orthorhombic zinc ferrite (ZnFe2O4) (Imma), (110) slab by ML-r²SCAN -> meta-GGA (r2SCAN) adsorption energy for *H -1.62 eV
(001)-oriented orthorhombic B1 Co1 Mn1 surface (Pmma) by an ML model of the study of adsorption in HSE06 (starting from r2SCAN's structures) -> adsorption energy E_ads of H at the HSE06 level -0.70 eV
(131)-oriented orthorhombic Ba1 Cd2 Pd1 surface (Cmcm) by an ML model of the study of adsorption in HSE06+D4 (starting from r2SCAN's structures) -> ΔE_ads of H (HSE06-D4) -0.25 eV
(100)-oriented tetragonal Be1 Sb2 Si1 surface (I-42d) by ML-RPBE -> DFT (RPBE) adsorption energy for H* -0.14 eV